amorphous Ga24Ge6Se70; ML-r2SCAN+rVV10 (remark: a learned potential made the glass); formation energy relative to the pure elements -0.36 eV/atom
HgZn(TeCN)4 (I-4); ML-r2SCAN meta-GGA; hole effective mass 2.19 m_0
Ru(101̄0) contact to SnSe₂ monolayer; ML-r2SCAN+rVV10; rigid work of separation 6.08 J/m^2
amorphous Ge44Zr35Hf21 oxide; ML-r2SCAN+rVV10 (remark: a learned potential made the glass); Young modulus 102 GPa
hexagonal LaMg₃N₃ (P6̄m2, #187); ML-r2SCAN meta-GGA; high-frequency relative permittivity 6.42
orthorhombic NaInGeO₄ (Pnma, #62); ML-r2SCAN meta-GGA (remark: without LO-TO splitting); maximum zone-center phonon frequency (no LO-TO splitting) 835 cm⁻¹
amorphous silicon boron germanium magnesium oxide (Si₀.₄₇B₀.₂₁Ge₀.₂Mg₀.₁₂O₁.₇₇₅); ML-r2SCAN with HSE06's shift (remark: a learned potential made the glass; this method failed a lab check); predicted band gap energy by the Tauc method 5.72 eV
tetragonal BaCdZn₂S₄ (I4̄2m, #121); ML-r2SCAN+rVV10, averaged at 300 K; average hole effective mass 0.95 m_0
cubic Ru₃PdSc₄ (Im3̄m, #229); ML-r2SCAN+rVV10; compression modulus 157 GPa
orthorhombic Cu₂InClS₄ (Pmn2₁, #31), (010) surface plane; ML-r2SCAN meta-GGA; ionization energy 5.60 eV
tetragonal YGe₂ (I4₁/amd, #141); ML-r2SCAN meta-GGA; shear modulus 18.3 GPa
fcc Au(111)/orthorhombic InS(100) junction; ML-r2SCAN+rVV10 (remark: this method failed a lab check); work of separation per unit area 0.77 J/m^2